Compound  Symmetry  Case  Theory  Remark  E(0/1+) - E_VBM [eV]
ScZr3N5  C2/m  N on Sc's site  ML-r2SCAN with HSE06 band edges  further charges may be stable  0.76
aluminum trifluoride  R-3c, No. 167  interstitial H  ML-HSE  further charges may be stable  7.00
Mg3Te4SeO  P21  O on Te's site  ML-r2SCAN+rVV10 with HSE06 band edges  further charges may be stable  0.16
CrVO4-type indium vanadate  -  Cl at the O position  ML-r2SCAN with HSE06 band edges  further charges may be stable  2.97
Al2 Be1 Te4  I-4, No. 82  Te-on-Al antisite defect  ML-r2SCAN+rVV10 with HSE06 band edges  further charges may be stable  0.76
ordered Mg0.5Hg0.5Se  P-4m2, No. 115  vanadium at the Mg position  ML-r2SCAN+rVV10 with HSE06 band edges  further charges may be stable  1.35
rhodium sesquioxide  Pbcn, No. 60  N at the O position  ML-HSE  further charges may be stable  0.28
As4 Ba1 Mg5  P-3m1, No. 164  Mn at the Mg position  ML-r2SCAN with HSE06 band edges  further charges may be stable  0.14
Li4Cd5Cu6Sn5Te20  I-42m  Cd on Cu's site  ML-HSE  further charges may be stable  0.96
Cd3SeS2  Fdd2  As on Se's site  ML-DD-RSH-CAM  further charges may be stable  0.64
Pt2 Se3 Tl1  P-3m1, No. 164  Br at the Se position  ML-r2SCAN with HSE06 band edges  further charges may be stable  0.59
lithium ditungstate  P-1, No. 2  Ni at the Li position  ML-r2SCAN with HSE06 band edges  further charges may be stable  3.79
ordered Cd0.5Zn0.5S  Pna2_1, No. 33  S-on-Cd antisite defect  ML-DD-RSH-CAM  further charges may be stable  1.12
strontium indium sulfide  Fddd, No. 70  In interstitial  ML-HSE  further charges may be stable  3.13
N3 Sc1 W1  R3c, No. 161  interstitial H  ML-r2SCAN with HSE06 band edges  further charges may be stable  2.48
Ca2 N3 V1  Cmc2_1, No. 36  vanadium-on-Ca antisite defect  ML-DD-RSH-CAM  further charges may be stable  2.31